Surrogate-model predictions

P6/mmm CoSn(10-10) on Fm-3m TaN(100); ML-r²SCAN+rVV10; work of separation 2.28 J/m²
KSnAs(10-10) deposited on PdSe₂(001); ML-r²SCAN+rVV10; work of separation 0.65 J/m²
V₃Ge(100) deposited on SiS₂(110); ML-r²SCAN+rVV10 (remark: this method failed a lab check: work of separation); work of separation 1.35 J/m²
TaRu(101) deposited on Pd₄S(100); ML-r²SCAN+rVV10; work of separation 4.61 J/m²